Learned estimates of DFT results (not first-principles results).

Task: estimate the ML-r2SCAN+rVV10 result for 1L gallium(II) sulfide/hafnium(0001).
Answer: unrelaxed work of separation W_sep 5.47 J m-2